ML estimates (not first-principles results)

crystal & space group & functional & Δn at 589 nm \\
\hline
C14H4N2O8Zn2 & P42/mnm & ML-r2SCAN shifted to the HSE06 gap & 0.29 \\